Approximate values from a learned model for known or invented materials.

crystal; space group; method; permittivity at 633 nm (ε2)
Li13In3Bi2Sb2Rh4; R3m; ML-DFT-r2SCAN; 9
Mg2NiP; Amm2; ML-DFT-r2SCAN; 13
Ca3MgNi8; R3m; ML-DFT-r2SCAN; 16
In5Pd5Ba2; No. 38; ML-DFT-r2SCAN; 13
Sc2C (discandium carbide); No. 227; ML-DFT-r2SCAN; 14
ZnIr3Sr3; No. 63; ML-DFT-r2SCAN; 16
Sr2CuAu3Al4; P-4m2; ML-DFT-r2SCAN; 16
Pd4MgGa; C2/c; ML-DFT-r2SCAN; 15
Sc5GaFe9Ag; P4/nmm; ML-DFT-r2SCAN; 19
ZnAg2Sr3Ba3; No. 47; ML-DFT-r2SCAN; 7
Ca2Sr; No. 164; ML-DFT-r2SCAN; 5
Sn3Au4MgBa2; No. 115; ML-DFT-r2SCAN; 20
Zr4TaN2; No. 12; ML-DFT-r2SCAN; 19
FeTa4Si; No. 97; ML-DFT-r2SCAN; 24
RhPt6Co2Fe3; No. 12; ML-DFT-r2SCAN; 32
V3CoBa; No. 44; ML-DFT-r2SCAN; 24